{"formula": "KBaLuHgTe₄", "sg": "P-1", "xc": "ML-r2SCAN", "K0 [GPa]": 24.9}
{"formula": "amorphous Fe₅₈Zr₂₃Co₁₁B₈", "xc": "ML-r2SCAN", "remark": "a learned potential made the glass", "material density [g/cc]": 7.34}
{"formula": "NaSrCu₂Sn₂", "sg": "P-3m1", "xc": "ML-r2SCAN", "intrinsic resistivity at 300 K [μΩ·cm]": 18.7}
{"formula": "Zn₁₅In₃Ge₈Rh", "sg": "C2/m", "case": "neutral V_In, in the indium-rich limit", "xc": "ML-r2SCAN", "formation enthalpy [eV]": 0.60}
{"formula": "amorphous Sc₀.₆Ga₀.₄O₁.₅/InSb", "xc": "ML-r2SCAN with hybrid band edges", "remark": "a learned potential made the glass; this method failed a lab check", "conduction band discontinuity (insulator relative to the semiconductor) [eV]": 2.62}
{"formula": "GaN/In0.25Al0.625Ga0.125N on AlN(10−10)", "xc": "ML-HSE06 with spin–orbit coupling", "remark": "this method failed a lab check", "band offset VBM(first layer) − VBM(second layer) [eV]": 0.13}
{"formula": "amorphous B₂O₃-Na₂O-TeO₂-ZrO₂ (21 mol% Na₂O, 18.5 mol% TeO₂ and 13.4 mol% ZrO₂, balance B₂O₃)", "xc": "ML-r2SCAN", "remark": "a learned potential made the glass", "static relative permittivity": 7.34}
{"formula": "Li₅IrMn₄In₆", "sg": "F-43m", "xc": "ML-r2SCAN+rVV10", "formation energy per atom [eV per atom]": -0.22}